Crystal  Space group  Theory  Vibrational free energy F_vib at T = 50 K [meV atom⁻¹]
Sr2CaIrO6  I4/m  ML-r2SCAN meta-GGA  58